Surrogate-model predictions

When Im-3m Li(110) on Pnnm CaBr2(110) is calculated with surrogate r2SCAN+rVV10 (remark: this method failed a lab check: work of separation), the work of separation is 0.42 J/m².
When Pb(100) on a NbFeSb(110) substrate is calculated with surrogate r2SCAN+rVV10 (remark: this method failed a lab check: work of separation), the work of separation is 1.71 J/m².